* Cs4HBrCl2 in #10: ML-r2SCAN+SOC SOC-induced conduction-band spin splitting 0.0 meV
* Ca2ZnO2Cl2 in #12: ML-r2SCAN+SOC SOC-induced conduction-band spin splitting 0.0 meV